Estimates for ideal, clean interfaces

crystal	theory	remark	separation work [J/m^2]
Mo2C(101) [Pbcn] on a TbVO4(100) [I4_1/amd] substrate	surrogate r2SCAN+rVV10	this method failed a lab check: work of separation	1.84
MgSb2O6(100) [P4_2/mnm] on a BP(100) [F-43m] substrate	surrogate r2SCAN+rVV10	-	3.7
PrH2(111) [Fm-3m] on a Hf5Te4(110) [I4/m] substrate	surrogate r2SCAN+rVV10	-	1.1
FeNi3(100) [Pm-3m] on an IrP3(100) [Im-3] substrate	surrogate r2SCAN+rVV10	this method failed a lab check: work of separation	3.99
TiTc(110) [Pm-3m] on a LaYO3(001) [Pnma] substrate	surrogate r2SCAN+rVV10	this method failed a lab check: work of separation	2.05
Cmcm SnSe(010) on Fd-3m ZnCr2O4(100)	surrogate r2SCAN+rVV10	-	1.03
Cmcm ZrSi2(021) on Pm-3m MgAu(100)	surrogate r2SCAN+rVV10	-	2.11
TbMg(100) [Pm-3m] on a Zr3O(10-11) [R-3c] substrate	surrogate r2SCAN+rVV10	-	2.63
Na2HgO2(110) [I4/mmm] on a CdTe(110) [F-43m] substrate	surrogate r2SCAN+rVV10	-	0.33
PtTe2(0001) [P-3m1] on a NbN(10-11) [P-6m2] substrate	surrogate r2SCAN+rVV10	-	1.99
Cmcm Gd3NbO7(010) on Pn-3m Ag2O(100)	surrogate r2SCAN+rVV10	-	1.65
Ni2B(110) [I4/mcm] on a TiN(100) [Fm-3m] substrate	surrogate r2SCAN+rVV10	-	2.69
ScGe(010) [Cmcm] on an AgAlO2(10-10) [P6_3/mmc] substrate	surrogate r2SCAN+rVV10	this method failed a lab check: work of separation	1.62
SrZrO3(110) [Pm-3m] on a Mg2Sn(111) [Fm-3m] substrate	surrogate r2SCAN+rVV10	-	0.99
Fm-3m LaSe(100) on I-42d CuInSe2(110)	surrogate r2SCAN+rVV10	this method failed a lab check: work of separation	1.24
Nb3Te4(10-10) [P6_3/m] on a HfB2(11-20) [P6/mmm] substrate	surrogate r2SCAN+rVV10	-	2.66
Lu(10-10) [P6_3/mmc] on a PtSi(101) [Pnma] substrate	surrogate r2SCAN+rVV10	-	3.86
ZrSiS(001) [P4/nmm] on an Ag2BaGeS4(001) [I-42m] substrate	surrogate r2SCAN+rVV10	this method failed a lab check: work of separation	0.38
Cmcm HfSi2(021) on R-3m CuCrO2(1-102)	surrogate r2SCAN+rVV10	this method failed a lab check: work of separation	1.32
LuIr2(111) [Fd-3m] on a RuAl2(001) [Fddd] substrate	surrogate r2SCAN+rVV10	this method failed a lab check: work of separation	4.25
Ra(110) [Im-3m] on a Tm(10-11) [P6_3/mmc] substrate	surrogate r2SCAN+rVV10	-	1.2
Ta2O5(100) [C2/c] on an IrF3(01-12) [R-3c] substrate	surrogate r2SCAN+rVV10	-	1.37
Gd3NbO7(100) [Cmcm] on a CdF2(110) [Fm-3m] substrate	surrogate r2SCAN+rVV10	-	1.71
BN(0001) [P6_3/mmc] on a K2PdCl6(111) [Fm-3m] substrate	surrogate r2SCAN+rVV10	-	0.28